Estimated by a model fitted to DFT

YSe(100) on a Si(100) substrate by ML-predicted r²SCAN+rVV10 (remark: this method failed a lab check: work of separation) → work of interfacial separation 1.7 J m-2
NbSi2(0001) on a Te4O9(0001) substrate by ML-predicted r²SCAN+rVV10 (remark: this method failed a lab check: work of separation) → work of interfacial separation 1.72 J m-2
Ca(111)/Re-terminated ReB2(0001) by ML-predicted r²SCAN+rVV10 (remark: this method has passed no lab check, and failed one on pairs that react) → work of separation (WoS) 2.42 J m-2
Au(111) on a SrIn2O4(100) substrate by ML-predicted r²SCAN+rVV10 (remark: this method failed a lab check: work of separation) → work of interfacial separation 1.27 J m-2
Ni3Sn4(100) on a FePt(100) substrate by ML-predicted r²SCAN+rVV10 → work of interfacial separation 3.66 J m-2
RbTmO2(0001) on a KAuO2(010) substrate by ML-predicted r²SCAN+rVV10 → work of interfacial separation 0.69 J m-2
YPd3(111) on a LaB6(111) substrate by ML-predicted r²SCAN+rVV10 → work of interfacial separation 3.28 J m-2
CuPd(110)/Al-terminated LiAlO2(101) by ML-predicted r²SCAN+rVV10 (remark: this method failed a lab check: a work of adhesion's change between two substrates) → work of separation (WoS) 1.41 J m-2
PtSn(10-10) on a HfTe2(0001) substrate by ML-predicted r²SCAN+rVV10 → work of interfacial separation 0.49 J m-2
MnPd(001) on an Ir3Si4(100) substrate by ML-predicted r²SCAN+rVV10 → work of interfacial separation 3.72 J m-2
P6/mmm TaB2(10-11) on Pnnm FeSe2(101) by ML-predicted r²SCAN+rVV10 (remark: this method failed a lab check: work of separation) → work of interfacial separation 1.17 J m-2
Cmcm ScGe2(010) on Pmmn RuB2(100) by ML-predicted r²SCAN+rVV10 → work of interfacial separation 2.77 J m-2
BaBr2(001) on a NaBiO3(0001) substrate by ML-predicted r²SCAN+rVV10 → work of interfacial separation 0.47 J m-2
VNi3(112) on a Ta3B2(110) substrate by ML-predicted r²SCAN+rVV10 → work of interfacial separation 5.16 J m-2
P63mc Ru7B3(10-10) on P4/mmm PdHg(101) by ML-predicted r²SCAN+rVV10 → work of interfacial separation 2.96 J m-2
Pmmn Cu3Al(001) on P63mc CdBr2(0001) [4H polytype] by ML-predicted r²SCAN+rVV10 (remark: this method failed a lab check: work of separation) → work of interfacial separation 0.3 J m-2
V5Si3(110) on a ZrGeO4(112) substrate by ML-predicted r²SCAN+rVV10 (remark: this method failed a lab check: work of separation) → work of interfacial separation 2.96 J m-2
NdCd(110) on a Dy2O3(110) substrate by ML-predicted r²SCAN+rVV10 (remark: this method failed a lab check: work of separation) → work of interfacial separation 1.87 J m-2
TaMoN(001) on a NdMg2(100) substrate by ML-predicted r²SCAN+rVV10 → work of interfacial separation 1.88 J m-2
Pm-3m Ni3Ge(111) on I-4 Ni3P(110) by ML-predicted r²SCAN+rVV10 → work of interfacial separation 3.18 J m-2
Ag(111) on a Nd2O2S(0001) substrate by ML-predicted r²SCAN+rVV10 (remark: this method failed a lab check: work of separation) → work of interfacial separation 0.8 J m-2
Ti3Se4(10-10) on a Ta2N(10-10) substrate by ML-predicted r²SCAN+rVV10 → work of interfacial separation 2.05 J m-2
P21/m Nb2Se3(10-1) on P21/m Ta2Se3(10-1) by ML-predicted r²SCAN+rVV10 → work of interfacial separation 0.69 J m-2
CaAg(001) on a VB(010) substrate by ML-predicted r²SCAN+rVV10 → work of interfacial separation 2.19 J m-2